Estimates, from a fitted model

For each compound: ML-estimated volume per atom [Å³/atom]; ML-estimated shear modulus [gigapascals]
V$_{2}$Cs$_{3}$AsS$_{11}$: 28.1 8
LiSe$_{3}$Sn$_{2}$: 24.3 19
Zn$_{2}$CsCl$_{5}$: 28.8 7.6
AuTiSm: 21.7 32
Cs2MgZr2F14: 16.45 18
ZrBe$_{13}$: 9.03 140
Ga$_{0.2}$AgP$_{0.8}$: 18.27 27
La$_{2}$S$_{2}$O: 22.3 35
CsZnAlTe3: 35.7 10
Ni$_{4}$Ta$_{2}$O$_{9}$: 10.49 80
Sc$_{4}$Hf$_{3}$O$_{12}$: 11.62 100
CaPbO3: 13.69 58
Cs$_{2}$MoLa$_{0.06}$V$_{5.94}$Cl$_{15}$O$_{3}$: 22.9 14
Co$_{3}$Ca$_{2}$H$_{29}$N$_{7}$Br$_{7}$O$_{7}$ (P-1, #2): 11.66 12
RhCuMg$_{3}$S$_{6}$: 18.40 31
Ca$_{3}$H$_{4}$Ru$_{4}$Cl$_{4}$O$_{4}$: 14.72 23
Cr$_{2}$NiTe$_{4}$: 22.4 28
Pb$_{2}$ZrSe$_{2}$IO$_{7}$F: 17.47 23
Cs$_{2}$SnP$_{2}$S$_{6}$: 29.2 8
Ag$_{0.28}$C$_{27.72}$H$_{12}$F$_{4}$N$_{4}$O$_{2}$S$_{2}$: 11.42 6.4
Ho$_{7}$Cs$_{2}$ (Pbam, #55): 42.7 9
Ga$_{3}$Ni$_{25.65}$Co$_{1.35}$B$_{14}$: 9.34 90
C2S2CuO2: 17.03 8
Bi$_{2}$ZrRb$_{2}$O$_{6}$ (R-3m, #166): 18.42 26